Learned estimates of DFT results (not simulated directly)

## ZrSiS/single-layer antimonene contact
ML-r2SCAN+rVV10 results
unrelaxed W$_{sep}$: 0.29 J/m²

## monolayer GaSe on TiN(100)
ML-r2SCAN+rVV10 results
unrelaxed W$_{sep}$: 0.59 J/m²